Estimates, from a fitted model

Each compound, then its ML-estimated band gap [eV]
MnO₀.₉Al₀.₁: 3.02
Li₃NbS₄ (Pmn2₁): 3.17
LiScPbS₃: 1.71
Lu₄AlInS₉: 2.80
Na₀.₉₉Li₀.₀₁SmS₂: 3.47
Ca0.7Mg0.3In2S4: 2.40
Cs₁.₇Li₀.₃TiCl₆: 2.50
Cd₄As₂F₃: 1.44